Estimated by a model fitted to DFT

With ML-estimated HSE06, we obtain for Sn on Ga's site next to Ti on Ga's site in zinc-blende GaAs in F-43m (remark: shallow levels aren't counted) a charge-state transition level (+2/+1) referenced to the VBM of 0.41 eV.

With ML-HSE06, we obtain for the Mo-Hf pair (MoAl–HfAl) in theta-Al₂O₃ in C2/m (remark: shallow levels aren't counted) a charge-state transition level (+2/+1) referenced to the VBM of 3.11 eV.

Calculations on the Co-Re pair (Coᵢ–Re(Mo)) in 2H-MoS₂ in P6₃/mmc with surrogate HSE06 (remark: shallow levels aren't counted) yield a charge-state transition level (+2/+1) referenced to the VBM of 0.46 eV.

With ML-HSE06, we obtain for the vacancy-Cr pair (VC–CrSi) in 4H-SiC (remark: shallow levels aren't counted) a charge-state transition level (+2/+1) referenced to the VBM of 0.68 eV.

With ML-predicted HSE06, we obtain for the Nb-Cd pair (NbHf–CdHf) in HfO₂ in Pca2₁ (remark: shallow levels aren't counted) a charge-state transition level (−1/−2) referenced to the VBM of 4.22 eV.

With ML-estimated HSE06, we obtain for the P-Al pair (PO–AlHf) in zircon-type HfSiO₄ (remark: shallow levels aren't counted) a charge-state transition level (+2/0) referenced to the VBM of 2.81 eV.

Calculations on Cl on O's site next to Fe on Zr's site in monoclinic ZrO2 in P21/c with surrogate HSE06 (remark: shallow levels aren't counted) yield a charge-state transition level (+2/+1) referenced to the VBM of 0.69 eV.

With ML-HSE06, we obtain for vanadium in an interstitial position neighboring a substitutional Y impurity at the Zn site in ZnO (remark: shallow levels aren't counted) a charge-state transition level (+3/+2) referenced to the VBM of 1.4 eV.

With estimated HSE06, we obtain for the Sn-Li pair (SnGa–LiIn) in InGaZnO₄ in P2/m (ordered alloy) (remark: shallow levels aren't counted) a charge-state transition level (+1/0) referenced to the VBM of 0.47 eV.

Calculations on the C-In pair (Cᵢ–In(Zr)) in HfZrO₄ in Pc (ordered alloy) with ML-HSE06 (remark: shallow levels aren't counted) yield a charge-state transition level (−3/−4) referenced to the VBM of 5.51 eV.

With ML-predicted HSE06, we obtain for the Be-C pair (Beᵢ–C(N)) in AlN (remark: shallow levels aren't counted) a charge-state transition level (+1/−1) referenced to the VBM of 4.74 eV.

Calculations on the Y-N pair (YIn–NO) in bixbyite In₂O₃ with ML-estimated HSE06 (remark: shallow levels aren't counted) yield a charge-state transition level (+3/+2) referenced to the VBM of 1.17 eV.

With surrogate HSE06, we obtain for O on N's site next to Se on N's site in β-Si3N4 in P63/m (remark: shallow levels aren't counted) a charge-state transition level (0/−2) referenced to the VBM of 4.56 eV.

Calculations on the Si-La pair (SiBe–LaBe) in wurtzite BeO in P6₃mc with ML-HSE06 (remark: shallow levels aren't counted) yield a charge-state transition level (−1/−3) referenced to the VBM of 8.5 eV.

With ML-HSE06, we obtain for the Zr-Mo pair (ZrAl–MoAl) in rhombohedral LaAlO₃ (remark: shallow levels aren't counted) a charge-state transition level (+1/0) referenced to the VBM of 4.77 eV.

With estimated HSE06, we obtain for the vacancy-Ni pair (VIn–NiIn) in InP (remark: shallow levels aren't counted) a charge-state transition level (−2/−3) referenced to the VBM of 1.01 eV.

With ML-predicted HSE06, we obtain for the K-Ca pair (KB–CaB) in h-BN (remark: shallow levels aren't counted) a charge-state transition level (0/−1) referenced to the VBM of 2.15 eV.

Calculations on B on Si's site next to Se on O's site in α-quartz SiO2 in P3221 with ML-predicted HSE06 (remark: shallow levels aren't counted) yield a charge-state transition level (+3/+1) referenced to the VBM of 0.55 eV.

With surrogate HSE06, we obtain for the Cr-Sb pair (Crᵢ–Sb(C)) in cubic diamond (C) (remark: shallow levels aren't counted) a charge-state transition level (+3/+2) referenced to the VBM of 0.84 eV.

Calculations on Cl on O's site next to a vacancy of Sr in tetragonal SrTiO3 in I4/mcm with surrogate HSE06 (remark: shallow levels aren't counted) yield a charge-state transition level (+1/−1) referenced to the VBM of 0.65 eV.

With ML-estimated HSE06, we obtain for the Zr-K pair (ZrB–KB) in cubic BAs in F4̄3m (remark: shallow levels aren't counted) a charge-state transition level (0/−1) referenced to the VBM of 1.01 eV.

Calculations on F on O's site next to Fe on Sc's site in cubic Sc2O3 in Ia-3 with estimated HSE06 (remark: shallow levels aren't counted) yield a charge-state transition level (+1/0) referenced to the VBM of 2.82 eV.

With surrogate HSE06, we obtain for the Nb-C pair (NbGe–CO) in rutile GeO₂ in P4₂/mnm (remark: shallow levels aren't counted) a charge-state transition level (0/−1) referenced to the VBM of 2.45 eV.

With ML-estimated HSE06, we obtain for Ca on Ga's site next to P on O's site in β-Ga2O3 in C2/m (remark: shallow levels aren't counted) a charge-state transition level (−1/−2) referenced to the VBM of 3.26 eV.

Calculations on Sn on Mg's site next to interstitial N in MgO in Fm-3m with surrogate HSE06 (remark: shallow levels aren't counted) yield a charge-state transition level (+1/0) referenced to the VBM of 4.93 eV.

Calculations on the Cr-Sn pair (Crᵢ–Sn(Ge)) in zinc blende SiGe (ordered alloy) with surrogate HSE06 (remark: shallow levels aren't counted) yield a charge-state transition level (+2/+1) referenced to the VBM of 0.11 eV.

With surrogate HSE06, we obtain for the H-Be pair (Hᵢ–Be(Ti)) in rutile TiO₂ (remark: shallow levels aren't counted) a charge-state transition level (+1/−1) referenced to the VBM of 0.66 eV.

Calculations on the F-Sr pair (Fᵢ–Sr(Ga)) in GaN with surrogate HSE06 (remark: shallow levels aren't counted) yield a charge-state transition level (+1/0) referenced to the VBM of 0.37 eV.

With ML-HSE06, we obtain for the Cr-Pd pair (Crᵢ–Pd(Si)) in Si (remark: shallow levels aren't counted) a charge-state transition level (+1/0) referenced to the VBM of 0.36 eV.

Calculations on the Zn-As pair (ZnSn–AsO) in α-SnO with ML-HSE06 (remark: shallow levels aren't counted) yield a charge-state transition level (+1/0) referenced to the VBM of 0.15 eV.

With ML-predicted HSE06, we obtain for the Y-Ga pair (YZn–GaZn) in ZnSe (remark: shallow levels aren't counted) a charge-state transition level (+2/0) referenced to the VBM of 2.06 eV.

Calculations on N on S's site next to Re on Zn's site in zinc-blende ZnS in F-43m with ML-estimated HSE06 (remark: shallow levels aren't counted) yield a charge-state transition level (+1/0) referenced to the VBM of 1.29 eV.